Machine-learning estimates, not calculations

rock-salt TaC, Hf_Ta–V_Ta pair by surrogate r2SCAN -> activation energy for migration 4.87 eV